Approximate values: calculated results with some random noise added.

The (−/2−) level relative to the valence band maximum that approximate HSE06 assigns to the Al–vacancy complex (Al_Hf–v_O) in monoclinic hafnium dioxide is about 5.42 eV.
Here the (−/3−) level relative to the valence band maximum for the La–vacancy complex (La_Al–v_Al) in α-aluminium oxide (remark: La_Al–v_Al(-3) may not be converged; La_Al–v_Al can rearrange into a lower defect) is given by approximate HSE06 as about 2.3 eV.
For the Ti–H complex (Ti_Hf–H_i) in polar orthorhombic hafnium dioxide (Pca2_1, No. 29), the (2−/3−) level relative to the valence band maximum at the approximate HSE06 level of theory is about 5.1 eV.
System: the Si–vacancy complex (Si_Hf–v_Hf) in zircon-type hafnium orthosilicate; functional: approximate PBE0; (−/2−) level relative to the valence band maximum: about 1.85 eV.
The approximate r2SCAN (4+/2+) level relative to the valence band maximum for F on O's site next to N on O's site in β-Ga2O3 (C2/m) (remark: F_O–N_O(+4) may not be converged) is -0.11 eV.
At the approximate HSE06 level, the (0/−) level relative to the valence band maximum for the Sn–H complex (Sn_Si–H_i) in alpha-quartz silicon dioxide (P3_221, No. 154) is about 4.64 eV.
Turning to the F–N complex (F_O–N_O) in rutile germanium oxide (remark: F_O–N_O(+4) may not be converged), the approximate r2SCAN (4+/+) level relative to the valence band maximum amounts to about -0.81 eV.
Here the (3+/2+) level relative to the valence band maximum for the C–Ga complex (C_O–Ga_In) in bixbyite indium sesquioxide (Ia-3, No. 206) is given by approximate PBE0 as 2.59 eV.
